Surrogate-model predictions for known or invented materials

## KTa0.25Nb0.75O3/SrTi0.75Ge0.25O3 heterojunction on a (001) LaGa0.25Sc0.75O3 substrate
an ML model of a dielectric-dependent hybrid with spin–orbit coupling results
remark: this method failed a lab check
CBO (SrTi0.75Ge0.25O3 − KTa0.25Nb0.75O3): 0.7 eV

## β-Al0.75Ga1.25O3/β-Al0.75In0.25GaO3 heterojunction on a (010) β-AlGaO3 substrate
an ML model of a dielectric-dependent hybrid with spin–orbit coupling results
remark: this method failed a lab check
CBO (β-Al0.75In0.25GaO3 − β-Al0.75Ga1.25O3): -0.3 eV